According to ML-r²SCAN+rVV10, Tl(0001) on ScB2(10−11) (aluminium diboride structure) (remark: this method failed a lab check) has an ideal work of separation (W_sep) of 1.40 J m-2.
According to ML-HSE06 + spin-orbit coupling, In0.25Ga0.75As0.3125P0.6875/AlAs0.4375Sb0.5625 on a (001) GaAs substrate (remark: this method failed a lab check) has a valence band offset (first layer relative to the second layer) of -0.58 eV.
According to ML-r2SCAN meta-GGA, the crystalline Mo3YC4–a-HfSiO4 interface (remark: a learned potential made the glass; this method failed a lab check) has an effective gate work function φm,eff of 4.05 eV.
At the ML-r²SCAN+U level, tetragonal NpSiO4 [I41/amd] (remark: without LO-TO splitting) shows a top zone-centre optical mode of 960 1/cm.
According to ML-r2SCAN meta-GGA, triclinic GaAlP12N22 [P1] has an average linear thermal expansion coefficient at 300 K of 2.0 10⁻⁶/K.
According to ML-r²SCAN+rVV10, monoclinic La21Hf5Ge7Te22 [P21/m] has an incompressibility of 58 GPa.
At the ML-r²SCAN+rVV10 level, amorphous Nb0.82Al0.18O2.32 (remark: a learned potential made the glass) shows a tensile modulus of 70 GPa.
According to ML-r²SCAN+rVV10, a (102)-oriented tetragonal HfPdB2 surface [P4/nmm] has a γ_surf of 2.50 J m-2.
According to ML-r²SCAN+rVV10, a (100)-oriented orthorhombic CuAsO2 surface [Pbcm] has a γ_surf of 0.22 J m-2.
According to ML-r2SCAN meta-GGA, a (001)-oriented tetragonal MgTi6C4 surface [P-42m] has a workfunction of 3.55 eV.
According to ML-r²SCAN+U, a (20-21)-oriented hexagonal Rb2GeMo3O8 surface [P63mc] (from the bulk band edges) has an ionisation energy of 4.23 eV.
According to ML-r²SCAN+rVV10, La5S6 [C2/m] has a predicted bandgap energy of 0.00 eV.